These calculated values have been blurred a little, so none is exact.

We consider Ga on In's site next to N on O's site in bixbyite In2O3 (Ia-3), for which the approximate PBE0 binding energy (Ga_In⁰ + N_O⁻ → (Ga_In–N_O)⁻, positive means attraction) is 0.38 eV.
Question: For a pair made of the H interstitial and a Li-on-Al substitution in 2H-aluminum nitride, what is the binding energy (Fermi level at the conduction band minimum, positive means attraction) in approximate hybrid DFT (HSE06)? Answer: -1.0 eV.
For reference, the approximate hybrid DFT (HSE06) binding energy (Fermi level at the valence band maximum, positive means attraction) for a pair made of a Te-on-As substitution and a Se-on-As substitution in cubic gallium(III) arsenide is about -0.16 eV.
In this work, the binding energy (Al_Zn⁺ + Al_Zn⁺ → (Al_Zn–Al_Zn)²⁺, positive means attraction) for a pair made of an Al-on-Zn substitution and an Al-on-Zn substitution in zincblende zinc(II) selenide at the approximate DFT (r2SCAN) level is about -0.56 eV.
Note on a pair made of the H interstitial and a Cl-on-O substitution in monoclinic zirconium dioxide (P2_1/c, #14): binding energy (Cl_O⁰ + H_i⁻ → (Cl_O–H_i)⁻, positive means attraction) with approximate hybrid DFT (HSE06) is about 0.6 eV.
Approximate DFT (r2SCAN) predicts the binding energy (Lu_Hf⁻ + V_O⁺ → (Lu_Hf–V_O)⁰, positive means attraction) for Lu on Hf's site next to a vacancy of O in monoclinic HfO2 (P21/c) to be 0.75 eV.
System: F on S's site next to interstitial H in 2H-MoS2 (P63/mmc); functional: approximate DFT (r2SCAN); binding energy (F_S⁰ + H_i⁰ → (F_S–H_i)⁰, positive means attraction): about 0.87 eV.
